Surrogate-model predictions

Calculations on a film of Pt(111) on Mo-terminated SrMoO$_{3}$(001) with estimated r2SCAN+rVV10 (remark: this method has passed no lab check, and failed one on pairs that react) yield an interface separation energy of 2.43 J/m2.
With estimated r2SCAN+rVV10, we obtain for Fm-3m PtIn2(110) on Pnnm CaBr2(110) (remark: this method failed a lab check: work of separation) a work of separation per unit area of 0.34 J/m2.
Calculations on cubic TaN(100) grown on orthorhombic Zn$_{2}$SnO$_{4}$(001) [spinel (100)] with estimated r2SCAN+rVV10 (remark: this method failed a lab check: work of separation) yield a work of separation per unit area of 2.62 J/m2.
Calculations on rhombohedral Ni$_{3}$S$_{2}$(10-11) grown on cubic BaO(100) with estimated r2SCAN+rVV10 (remark: this method failed a lab check: work of separation) yield a work of separation per unit area of 1.15 J/m2.